formula, symmetry, method, remark, highest zone-center phonon frequency [cm⁻¹]
Fe₁₇InO₂₄, Imm2, ML-r2SCAN+U, without LO-TO splitting, 665
La7Ni7Te2Pt3, P4/mbm, ML-r2SCAN meta-GGA, without LO-TO splitting, 209
LaIr2Cu2, P4/nmm, ML-r2SCAN meta-GGA, without LO-TO splitting, 246
Sr2ThZrO6, P21/c, ML-r2SCAN meta-GGA, without LO-TO splitting, 723